Within ML-r2SCAN meta-GGA, a neutral V_Si center in ScFe2Si2 (I4/mmm) (under silicon-rich conditions) is found to have a change of net moment of 1.4 μB.

A neutral Si vacancy in SnSi5 (Cmce) (Si-rich) was studied in ML-r2SCAN meta-GGA, where its change of net moment equals 0.0 μB.

A neutral V_K center in KTa3O8 (C2/c) (under potassium-rich conditions) was studied in ML-r2SCAN meta-GGA, where its change of net moment equals 0.7 μB.

A neutral V_Br center in Na3B6O10Br (Pnma) (under bromine-rich conditions) was studied in ML-r2SCAN meta-GGA, where its change of net moment equals 1.0 μB.

Within ML-r2SCAN meta-GGA, a neutral V_Sr center in SrSiGePd2 (P2_13) (under strontium-rich conditions) is found to have a change of net moment of 0.0 μB.

Within ML-r2SCAN meta-GGA, a neutral V_B center in CoNiB (Fddd) (under boron-rich conditions) is found to have a change of net moment of 0.9 μB.

A neutral Rb vacancy in RbNaMg3O4 (Cm) (Rb-rich) was studied in ML-r2SCAN+U, where its change of net moment equals 1.0 μB.

Within ML-r2SCAN+rVV10, a neutral Te vacancy in Bi2Te2S (R-3m) (Te-rich) is found to have a change of net moment of 0.0 μB.

Within ML-r2SCAN meta-GGA, a neutral V_N center in Cu3GeO2(NO4)2 (P2_1/m) (under nitrogen-rich conditions) is found to have a change of net moment of 1.0 μB.

Within ML-r2SCAN+rVV10, a neutral V_F center in PtF (R-3m) (under fluorine-rich conditions) is found to have a change of net moment of 0.1 μB.

Within ML-r2SCAN+rVV10, a neutral V_H center in BH7CuN9 (C2/c) (under hydrogen-rich conditions) is found to have a change of net moment of 1.0 μB.

A neutral V_As center in CaCo2As2 (I4/mmm) (under arsenic-rich conditions) was studied in ML-r2SCAN meta-GGA, where its change of net moment equals -0.3 μB.

Within ML-r2SCAN+U, a neutral V_P center in KMg(HPO3)2 (Cmc2_1) (under phosphorus-rich conditions) is found to have a change of net moment of 0.9 μB.

Within ML-r2SCAN meta-GGA, a neutral W vacancy in W3Co4Ge2 (P-62m) (W-rich) is found to have a change of net moment of 0.0 μB.

A neutral V_Ir center in B6IrO12 (R-3) (under iridium-rich conditions) was studied in ML-r2SCAN meta-GGA, where its change of net moment equals 1.5 μB.

Within ML-r2SCAN meta-GGA, a neutral O vacancy in Os7SnO16 (Immm) (O-rich) is found to have a change of net moment of 0.0 μB.

A neutral V_Si center in stillwellite-type LaSiBO5 (P3_1) (under silicon-rich conditions) was studied in ML-r2SCAN meta-GGA, where its change of net moment equals 0.0 μB.

A neutral O vacancy in GdPaO4 (C2/c) (O-rich) was studied in ML-r2SCAN meta-GGA, where its change of net moment equals 0.0 μB.

A neutral Ga vacancy in Ba2Ga7Ge (P-4m2) (Ga-rich) was studied in ML-r2SCAN meta-GGA, where its change of net moment equals 0.0 μB.

Within ML-r2SCAN meta-GGA, a neutral Pd vacancy in Cu3PdAs6 (R-3m) (Pd-rich) is found to have a change of net moment of 0.0 μB.

A neutral V_B center in MgB2C2 (Pmmn) (under boron-rich conditions) was studied in ML-r2SCAN meta-GGA, where its change of net moment equals 1.0 μB.

A neutral V_N center in CaSi7N10 (P2_1/m) (under nitrogen-rich conditions) was studied in ML-r2SCAN meta-GGA, where its change of net moment equals 1.0 μB.

Within ML-r2SCAN meta-GGA, a neutral V_Co center in Co2NiSi2 (P-3m1) (under cobalt-rich conditions) is found to have a change of net moment of 0.0 μB.

Within ML-r2SCAN meta-GGA, a neutral Hf vacancy in CoHfO3 (Pnma) (Hf-rich) is found to have a change of net moment of 1.7 μB.